Estimates, from a fitted model

For each compound: ML-estimated band gap [eV]; ML-estimated formation enthalpy [eV per atom]
LiSnC$_{3}$S$_{3}$N$_{3}$: 3.37, 0.01
CsMnIBr$_{2}$: 3.91, -1.5
ZrSeO (P$\bar{3}$m1): 2.09, -2.7
palladium tin bromide (Pd$_{0.95}$Sn$_{0.05}$Br$_{2}$): 1.70, -0.47
Cs$_{2}$W$_{0.01}$Te$_{0.99}$Cl$_{6}$ (Fm$\bar{3}$m): 2.76, -1.5
CuP$_{2}$S$_{6}$Sb: 1.72, -0.30
ZnTeBi$_{2}$: 0.25, -0.21
K2Rb2NbAuSe6: 1.77, -1.0
K$_{3}$Li(WO$_{4}$)$_{2}$ (P$\bar{3}$m1): 5.49, -2.4
Si$_{4.6}$Ga$_{0.4}$H$_{8}$Cl$_{4}$: 3.91, -0.39
Cs2DyFe3S4: 0.86, -1.2
cesium sodium tin selenide (Cs$_{3}$NaSn$_{3}$Se$_{8}$): 2.13, -0.9
Te$_{0.84}$Zn$_{0.16}$O$_{2}$: 3.54, -1.2
EuSmAg0.15Cu0.85S3 (Pnma): 1.80, -1.9
InBi2S4F (C2/m): 1.38, -0.78
Y$_{3}$S$_{0.75}$ClO$_{3.25}$: 4.66, -3.6
Cs0.99Rb0.01PbF3: 4.49, -2.6
Cd$_{3}$P$_{3}$Tb: 1.00, -0.61
Tb$_{0.93}$Bi$_{0.07}$Br$_{2.25}$I$_{0.75}$: 3.27, -1.9
SrZrS0.38Se2.62 (Pnma): 1.40, -1.9
CsEuSiS$_{2.8}$Se$_{1.2}$: 1.78, -1.5
SnS1.9Te0.1: 1.87, -0.50
Co$_{6}$SnTeO$_{8}$: 1.76, -1.3
molybdenum tungsten telluride (Mo$_{0.78}$W$_{0.22}$Te$_{2}$): 0.67, -0.27
Ag3SBr0.4I0.6: 1.01, -0.21
barium rhodium selenide (BaRh$_{2}$Se$_{4}$): 0.85, -0.9
F$_{2}$: 6.13, -0.22
AgAlBr4: 4.56, -1.1
NdSiCuS$_{4}$: 2.77, -1.4
K2ZnGeS4: 3.44, -1.1
calcium mercury tin selenide (CaHgSnSe$_{4}$): 1.91, -0.8
Mg$_{3}$As$_{0.06}$Sb$_{1.94}$: 0.82, -0.49